Neural-network predictions for known or invented materials

Crystal & Space group & Case & Theory & Remark & Result \\
\hline
Ag$_4$Cd$_2$Ga$_3$ & #194 & - & ML-r2SCAN & - & bulk modulus B$_0$ 81 GPa \\
Hg impurity in Co at T = 500 K & - & - & ML-r2SCAN & - & Gibbs energy of GB segregation -0.72 eV \\
CaAgAu6 & P4/mmm & - & ML-r2SCAN & - & bulk modulus B$_0$ 110 GPa \\
Sr2CeNpAs4 & P1 & temperature: 300 & ML-r2SCAN+rVV10 & - & κ$_L$ (avg., isotopically pure, 300 K, r2SCAN-BTE) 5.7 W m⁻¹ K⁻¹ \\
P6/mmm YGa2(10-11) on C2/m In2Ge2O7(010) & - & - & ML-r2SCAN+rVV10 & this method failed a lab check & work of separation 2.06 J m-2 \\
KRbLiBi & P-1 & - & ML-r2SCAN+rVV10 & - & shear modulus G 6.8 GPa \\
cubic Cu(111) on top of tetragonal Bi$_2$O$_2$Se(112) & - & - & ML-r2SCAN+rVV10 with HSE06 band edges & this method failed a lab check & n-type barrier height -0.44 eV \\
C$_{13}$H$_{18}$N$_4$S & #1 & - & ML-r2SCAN+rVV10 & - & hole effective mass m$_p$* 9.9 m_0 \\
a-As$_{35}$Ge$_6$S$_{20}$Se$_{39}$ & - & - & an ML model of a learned potential & - & density 3.79 g/cm3 \\
BaPbHgO$_2$Br$_2$ & #8 & - & ML-r2SCAN+rVV10 & - & electron band mass 0.84 m_0 \\
KAg2I3 & Cmcm & - & ML-r2SCAN+rVV10 & - & hole effective mass m$_p$* 1.36 m_0 \\
amorphous Ge25As65Se10 & - & - & an ML model of a learned potential & - & density 4.70 g/cm3 \\
In$_{0.125}$Ga$_{0.875}$As$_{0.125}$Sb$_{0.875}$/InAs$_{1-x}$P$_x$ (x = 0.5) heterojunction, pseudomorphic on GaAs(110) & - & - & ML-HSE06 with spin–orbit coupling & this method failed a lab check & band offset VBM(first layer) − VBM(second layer) 0.98 eV \\
Th$_2$Ru & #12 & (2 0 $\bar{1}$) facet & ML-r2SCAN & - & *NH$_3$ adsorption energy ΔE from r2SCAN -0.82 eV \\
amorphous B$_7$Co$_{27}$Fe$_{66}$ alloy & - & - & ML-r2SCAN & a learned potential made the glass & energy of formation from the elements 0.06 eV per atom \\
Sr$_2$CaO$_2$I$_2$ & #12 & - & ML-HSEsol & - & static dielectric constant 9.8 \\